Machine-learning estimates, not calculations

At the estimated HSE06 level, a Na atom occupying a Ca site next to Sn on the Ca site in cubic CaF2 shows a reaction energy gain for Na_Ca(-1) + Sn_Ca(-1) → Na_Ca–Sn_Ca(-2) of -0.27 eV.
According to ML-HSE06, the Ga_Hf-La_Zr pair in Hf0.5Zr0.5O2 in hafnia's polar orthorhombic form, with Hf and Zr in alternate (001) planes has a charge-conserving binding energy for Ga_Hf(-3) + La_Zr(-1) → Ga_Hf–La_Zr(-4) of -0.14 eV.
According to ML-predicted HSE06, a nearest-neighbor pair of a Si_W substitution and a nitrogen atom occupying a selenium site in bulk 2H-WSe2 has a binding energy of the complex formed via N_Se(-1) + Si_W(-2) → N_Se–Si_W(-3) of -0.86 eV.
At the surrogate HSE06 level, substitutional Re on the Zr site as a nearest neighbour of the F_O substitutional defect in zircon (ZrSiO4) shows a complex binding energy with E_F at mid-gap of -0.29 eV.
According to ML-estimated HSE06, interstitial Co next to interstitial F in SiGe, ordered as zinc blende (the real alloy is random) has a binding energy (positive if they attract) (Co_i(+1) + F_i(-1) → Co_i–F_i(0)) of 0.62 eV.
At the ML-estimated HSE06 level, a complex of B on the Si site and substitutional Re on the Si sublattice in α-quartz SiO2 shows a binding energy of the complex formed via B_Si(-1) + Re_Si(+1) → B_Si–Re_Si(0) of 1.44 eV.
According to estimated HSE06, B substituting for Ga and interstitial C side by side in wurtzite GaN has a binding energy at E_F = the conduction band's bottom of 1.58 eV.
According to ML-estimated HSE06, the Na_Ce-Si_O complex in fluorite CeO2 has a binding energy of the complex formed via Na_Ce(-3) + Si_O(-1) → Na_Ce–Si_O(-4) of 0.35 eV.
At the ML-estimated HSE06 level, the Ag_Hf-Al_Hf pair in baddeleyite-type HfO2 shows a pair binding energy at total charge -1 of 1.16 eV.
According to ML-HSE06, a nearest-neighbor pair of a manganese atom at an interstitial site and selenium in place of one silicon atom in silicon has a reaction energy gain for Se_Si(+1) + Mn_i(+1) → Se_Si–Mn_i(+2) of 0.42 eV.
According to ML-estimated HSE06, a vanadium interstitial neighboring a P-on-O substitution in rutile SnO2 has a binding energy (positive if they attract) (P_O(+3) + vanadium_i(+3) → P_O–vanadium_i(+6)) of -1.83 eV.
According to ML-predicted HSE06, indium replacing a zinc atom paired with a Cu_i interstitial in cubic ZnSe has a binding energy (Fermi level at the conduction band's bottom) of 0.64 eV.
At the estimated HSE06 level, the F_O-Mo_Al complex in rhombohedral LaAlO3 in R-3c shows a pair binding energy (F_O(+1) + Mo_Al(+3) → F_O–Mo_Al(+4)) of -0.51 eV.
At the surrogate HSE06 level, an extra, interstitial O atom beside an extra, interstitial C atom in wurtzite AlN in P63mc shows a charge-neutral pair binding energy of 2.48 eV.
At the estimated HSE06 level, Fe on Zn's site next to a vacancy of In in InGaZnO4 in P2/m (an ordered alloy) shows a binding energy for Fe_Zn(+1) + v_In(0) → Fe_Zn–v_In(+1) of 0.2 eV.
According to surrogate HSE06, Ge on Zr's site next to I on O's site in monoclinic ZrO2 in P21/c has a binding energy (positive if they attract) (between neutral defects) of 2.08 eV.
At the surrogate HSE06 level, a nearest-neighbor pair of Na replacing a Ti atom and an Al atom occupying a Ti site in rutile TiO2 in P42/mnm shows a reaction energy gain for Al_Ti(0) + Na_Ti(-1) → Al_Ti–Na_Ti(-1) of 0.6 eV.
At the ML-estimated HSE06 level, I on Ge's site next to Sb on Ge's site in diamond-cubic Ge shows a binding energy for all-neutral constituents of 0.6 eV.
According to ML-HSE06, the nearest-neighbour configuration of an interstitial Cl atom and Be at an interstitial site in cubic Y2O3 has a complex binding energy, Be_i(+2) + Cl_i(0) → Be_i–Cl_i(+2) of 0.27 eV.
According to estimated HSE06, a cobalt interstitial next to an oxygen interstitial in cubic InP in F-43m has a binding energy evaluated at mid-gap of 0.31 eV.
According to surrogate HSE06, the Be_Ga substitutional defect adjacent to Ni at an interstitial site in zinc-blende GaAs has a binding energy for all-neutral constituents of 0.76 eV.
At the ML-predicted HSE06 level, the 1NN complex of one N atom in an interstitial position with a single Cu atom replacing Zn in wurtzite ZnO in P63mc shows a stabilization energy of the pair in Cu_Zn(0) + N_i(-1) → Cu_Zn–N_i(-1) of 0.52 eV.
According to surrogate HSE06, a F atom at an interstitial site next to a K interstitial in 4H-SiC has a binding energy when E_F lies at the conduction band's bottom of 0.88 eV.
According to ML-HSE06, a complex of a Nb atom occupying a La site and a F_i interstitial in hexagonal La2O3 in P-3m1 has a binding energy (attraction positive) for Nb_La(0) + F_i(-1) → Nb_La–F_i(-1) of 0.35 eV.
According to ML-predicted HSE06, the F_P-In_Ga complex in zinc-blende GaP in F-43m has a binding energy for F_P(+2) + In_Ga(0) → F_P–In_Ga(+2) of 0.34 eV.
At the estimated HSE06 level, the first-neighbour pair formed by the P-on-Ti substitution and one F atom in place of a host O atom in tetragonal SrTiO3 shows a binding energy (Fermi level at the conduction band's bottom) of 0.09 eV.
According to estimated HSE06, the nearest-neighbour pair of Ga occupying one O site and one Cl atom in place of a host O atom in bixbyite In2O3 has a binding energy, neutral complex from neutral partners of 1.1 eV.
At the ML-estimated HSE06 level, the C_O-Mo_Ge pair in alpha-quartz GeO2 shows a reaction energy gain for C_O(+2) + Mo_Ge(+2) → C_O–Mo_Ge(+4) of -1.5 eV.
According to estimated HSE06, a nearest-neighbor pair of substitutional yttrium on the silicon sublattice and chlorine on the nitrogen site in sinoite (Si2N2O) has a pair binding energy for a Fermi level at the conduction band's bottom of -0.33 eV.
According to surrogate HSE06, the V_N defect and the Ag_Si substitutional defect side by side in β-Si3N4 has an energy lowering upon pairing, Ag_Si(+1) + v_N(+1) → Ag_Si–v_N(+2) of 4.1 eV.
According to ML-HSE06, the Be_Mo-N_S pair in molybdenite (MoS2) in P63/mmc has a binding energy (attraction positive) for Be_Mo(0) + N_S(0) → Be_Mo–N_S(0) of 0.38 eV.
According to ML-predicted HSE06, Be on Al's site next to N on O's site in α-Al2O3 in R-3c has an energy lowering upon pairing, Be_Al(0) + N_O(+1) → Be_Al–N_O(+1) of 2.01 eV.